- Mg2Sb2P4N (space group Cmcm): ML-r2SCAN+rVV10 imaginary part of the dielectric constant due to interband transitions at 2 eV 11.1
- NiInZrS3 (space group P-1): ML-r2SCAN imaginary part of the dielectric constant due to interband transitions at 2 eV 9.1
- Mg4Cu2Ga3 (space group C2/m): ML-r2SCAN imaginary part of the dielectric constant due to interband transitions at 2 eV 23.2
- PdAuZn4 (space group R-3m): ML-r2SCAN imaginary part of the dielectric constant due to interband transitions at 2 eV 8.0